Approximate values from a learned model for real and hypothetical materials

* TaSi2 on SiGe(110): ML-r2SCAN meta-GGA interface energy 1.62 J/m²
* GaP(110) covered by ZrW2: ML-r2SCAN meta-GGA interface energy 0.08 J/m²
* Rh2Ge on AlGaSb2(001): ML-r2SCAN meta-GGA interface energy 0.20 J/m²
* AlP(001) covered by Ta3Sn: ML-r2SCAN meta-GGA interface energy 0.90 J/m²